Estimated by a model fitted to DFT

surrogate DFT (r2SCAN) gives Mn diffusing interstitially in GaP (q = 0) a migration barrier of 0.67 eV.
ML-estimated hybrid DFT (HSE06) predicts that Mg on Hf's site next to interstitial Cu in HfZrO4 (space group Pc) (an ordered alloy) has an Eb ((Mg_Hf–Cu_i)^{-} from Mg_Hf^{2-} + Cu_i^{+}, energy cost of separating the pair) of 0.92 eV.
ML-hybrid DFT (HSE06) gives a pair made of a P-for-O substitution and a Br-for-O substitution in ferroelectric orthorhombic HfO2 (remark: shallow levels aren't counted) a (2−/0) charge transition level above the VBM of 5.29 eV.
ML-hybrid DFT (HSE06) predicts that a pair made of a Sn-for-Ga substitution and a Na-for-Ga substitution in beta-Ga2O3 (space group C2/m) has an Eb (EF = Ev + Eg/2, energy cost of separating the pair) of 0.87 eV.
ML-predicted hybrid DFT (HSE06) predicts that a pair made of a W-for-Al substitution and a Mg-for-Al substitution in α-Al2O3 (space group R-3c) (remark: shallow levels aren't counted) has a (0/+) charge transition level above the VBM of 3.86 eV.
estimated DFT (r2SCAN) gives Ta diffusing interstitially in wurtzite BeO (space group P63mc) (q = +3) a migration barrier of 2.28 eV.
ML-predicted hybrid DFT (HSE06) gives Ga diffusing interstitially in Si (q = +3) a migration barrier of 1.02 eV.
surrogate hybrid DFT (HSE06) predicts that Bi on Si's site next to C on Si's site in 3C-SiC (space group F-43m) has an Eb (neutral pair from neutral constituents, energy cost of separating the pair) of 0.2 eV.
estimated hybrid DFT (HSE06) predicts that a pair made of a Si-for-S substitution and a C-for-S substitution in tungstenite (WS2) (space group P63/mmc) (remark: shallow levels aren't counted) has a (−/0) charge transition level above the VBM of 0.88 eV.
surrogate hybrid DFT (HSE06) gives a pair made of a Hf-for-Si substitution and a B-for-Si substitution in α-quartz SiO2 (space group P3221) an Eb (neutral pair from neutral constituents, energy cost of separating the pair) of 0.52 eV.
estimated hybrid DFT (HSE06) gives N on O's site next to Te on N's site in Si2N2O (space group Cmc21) an Eb ((N_O–Te_N)^{0} from N_O^{-} + Te_N^{+}, energy cost of separating the pair) of 0.89 eV.
ML-estimated hybrid DFT (HSE06) gives a pair made of a Se-for-O substitution and a Br-for-O substitution in cubic Sc2O3 an Eb ((Br_O–Se_O)^{5+} from Br_O^{+} + Se_O^{4+}, energy cost of separating the pair) of -0.13 eV.
surrogate DFT (r2SCAN) gives migration of the Te_O–V_O pair in bixbyite In2O3 (space group Ia-3) (q = +2) a migration barrier of 2.39 eV.
ML-estimated hybrid DFT (HSE06) gives Ag diffusing interstitially in cuprite Cu2O (space group Pn-3m) (q = +1) a migration barrier of 0.28 eV.
ML-estimated hybrid DFT (HSE06) predicts that Ag on Si's site next to Sr on Si's site in beta-Si3N4 (space group P63/m) has an Eb (neutral pair from neutral constituents, energy cost of separating the pair) of 1.57 eV.
ML-hybrid DFT (HSE06) predicts that a pair made of Mn in an interstitial position and a Si-for-In substitution in monoclinic InGaZnO4 (space group P2/m) (ordered alloy phase) has an Eb ((Si_In–Mn_i)^{4+} from Si_In^{+} + Mn_i^{3+}, energy cost of separating the pair) of -0.36 eV.
ML-hybrid DFT (HSE06) predicts that a pair made of a La-site vacancy and a C-for-O substitution in rhombohedral LaAlO3 (space group R-3c) (remark: shallow levels aren't counted) has a (5−/4−) charge transition level below the CBM of 1.3 eV.
ML-hybrid DFT (HSE06) predicts that a pair made of a S-for-O substitution and a Li-for-Sr substitution in tetragonal SrTiO3 (space group I4/mcm) has an Eb ((Li_Sr–S_O)^{6+} from Li_Sr^{0} + S_O^{6+}, energy cost of separating the pair) of 1.48 eV.
ML-hybrid DFT (HSE06) predicts that Sn on Ge's site next to interstitial Be in diamond-cubic Ge (space group Fd-3m) has an Eb ((Sn_Ge–Be_i)^{0} from Sn_Ge^{0} + Be_i^{0}, energy cost of separating the pair) of 0.16 eV.
ML-estimated hybrid DFT (HSE06) gives a pair made of F in an interstitial position and a Nb-for-Ga substitution in GaN an Eb (neutral pair from neutral constituents, energy cost of separating the pair) of 3.02 eV.
ML-DFT (r2SCAN) gives As migration by the interstitial mechanism in GeO2 (space group P42/mnm) (rutile, charge +3) a migration barrier of 2.02 eV.
surrogate hybrid DFT (HSE06) gives Ba on Ga's site next to interstitial Na in zinc-blende GaAs (space group F-43m) (remark: shallow levels aren't counted) a (0/+) charge transition level above the VBM of 0.1 eV.
surrogate hybrid DFT (HSE06) predicts that a pair made of a substitutional Bi impurity and a substitutional Al impurity in cubic diamond (C) (remark: shallow levels aren't counted) has a (+/2+) charge transition level above the VBM of 1.24 eV.
ML-hybrid DFT (HSE06) predicts that a pair made of a Si-for-Zn substitution and a P-for-Zn substitution in ZnO (remark: shallow levels aren't counted) has a (3+/5+) charge transition level above the VBM of 1.1 eV.
ML-estimated hybrid DFT (HSE06) predicts that a pair made of Co in an interstitial position and a Re-for-B substitution in hexagonal BN has an Eb ((Re_B–Co_i)^{-} from Re_B^{-} + Co_i^{0}, energy cost of separating the pair) of 3.28 eV.
ML-hybrid DFT (HSE06) gives a pair made of a Ge-for-Sn substitution and a B-for-Sn substitution in rutile SnO2 (space group P42/mnm) (remark: shallow levels aren't counted) a (−/0) charge transition level above the VBM of 1.14 eV.
ML-estimated hybrid DFT (HSE06) predicts that Cl diffusing interstitially in MgO (q = +3) has a migration barrier of 1.68 eV.
ML-hybrid DFT (HSE06) gives Al diffusing interstitially in monoclinic ZrO2 (space group P21/c) (q = +1) a migration barrier of 2.49 eV.
surrogate hybrid DFT (HSE06) gives a pair made of a Cd-for-Al substitution and a B-for-Al substitution in AlN (remark: shallow levels aren't counted) a (0/+) charge transition level above the VBM of 0.36 eV.
surrogate hybrid DFT (HSE06) predicts that a pair made of a Si self-interstitial and H in an interstitial position in zincblende Si0.5Ge0.5 (ordered alloy phase) has an Eb (neutral pair from neutral constituents, energy cost of separating the pair) of 2 eV.